# Output of a DFT surrogate for real and hypothetical materials (not calculations)

With ML-r²SCAN, we obtain for tetragonal Mg$_{2}$MnIr$_{3}$Ge$_{4}$ (space group No. 115) a volume of 16.9 Å³/atom.
With ML-r2SCAN+rVV10, we obtain for dititanium nitride (110) with a gold(111) overlayer a spacing of 1.72 Å.
With ML-r2SCAN shifted to the HSE06 gap, we obtain for orthorhombic Ca$_{5}$(PO$_{4}$)$_{3}$Cl (space group No. 36) a Abbe number of 68.
With ML-r²SCAN, we obtain for MgVGe2 (space group P-3m1) a mean interband ε2 from 800 to 2500 nm of 22.8.
Calculations on AgInCr4Se8 (space group F-43m) with ML-r²SCAN yield a minimum lattice thermal conductivity of 0.616 W/(m K).
With ML-r²SCAN, we obtain for La3TlC (space group Pm-3m) an interband ε2 (5 eV) of 7.33.
Calculations on rhombohedral Y$_{9}$Mn$_{2}$Ir$_{2}$PtRh (space group No. 166) with ML-r²SCAN yield a mean interband ε2 from 800 to 2500 nm of 34.7.
Calculations on monoclinic LiCa$_{2}$ReN$_{4}$ (space group No. 11) with ML-r2SCAN with spin–orbit coupling yield a valence spin splitting coefficient α of 0.0000 eV Å.
With ML-r2SCAN+rVV10, we obtain for molybdenum monocarbide (11-20)/bismuth trifluoride (010) a shortest distance across of 2.10 Å.
With ML-r²SCAN, we obtain for orthorhombic Si$_{2}$N$_{3}$H (space group No. 36) a distance to the next valence band of 0.056 eV.
Calculations on an indium nitride (11-20)/calcium orthostannate (101) heterostructure, lattice match 2 with ML-r2SCAN+rVV10 with HSE06 band edges yield a conduction offset (film less substrate) of -2.35 eV.
With ML-r²SCAN, we obtain for orthorhombic ZrSMn (space group No. 74) a log moment slope with log volume of 1.12.